Output of a DFT surrogate for possibly hypothetical materials (not first-principles results).

## Y2ScAlGa4 (Cmm2)
ML-DFT (r2SCAN) results
Fermi-level density of states g(E_F) in the presence of SOC: 0.469 per eV per atom

## Pd2SrTe3 (P-3m1)
ML-DFT (r2SCAN) results
Fermi-level density of states g(E_F) in the presence of SOC: 0.287 per eV per atom

## Eu3TaO6 (R-3)
ML-DFT (r2SCAN) results
Fermi-level density of states g(E_F) in the presence of SOC: 1.41 per eV per atom

## MgCrC2 (P6_3/mmc)
ML-DFT (r2SCAN) results
Fermi-level density of states g(E_F) in the presence of SOC: 0.232 per eV per atom